formula & theory & remark & interfacial work of separation [J/m²] \\
\hline
MoSe$_2$(0001) covered by Zr$_2$Si(101) & ML-r2SCAN+rVV10 & this method failed a lab check & 1.0 \\